# A fitted model's guesses for known or invented materials

crystal	symmetry	case	method	remark	result
orthorhombic Er<sub>2</sub>BaSe<sub>4</sub>	Pnma	-	ML-r²SCAN	-	optical dielectric constant 6.16
tetragonal MgHf	P4/nmm	-	ML-r²SCAN	-	resistivity ρ at 300 K 21.7 μΩ cm
monoclinic MoCs<sub>3</sub>F<sub>6</sub>	P2<sub>1</sub>/c	-	ML-r2SCAN+U	-	CBM effective mass 0.53 m_0
Ni (111) deposited on SrMoO<sub>4</sub> (001)	-	-	ML-r2SCAN+rVV10 with HSE06 band edges	-	n-type barrier height 0.99 eV
tetragonal Sn<sub>4</sub>Zn<sub>3</sub>CdN<sub>8</sub>	P-4	v<sub>N</sub> center	ML-r2SCAN with HSE06 band edges	further charges may be stable	E(0/-1) - E<sub>VBM</sub> 1.40 eV
Zr5V5Si6	Amm2	(010) surface	ML-r²SCAN	-	surface energy γ 2.29 J m-2
triclinic RbAsP<sub>2</sub>O<sub>7</sub>	P-1	(01-1) face	ML-r²SCAN	-	ionization potential 6.97 eV
hexagonal WBa<sub>3</sub>N<sub>3</sub>	P6<sub>3</sub>/m	(11-21) face	ML-r²SCAN	-	work function 2.16 eV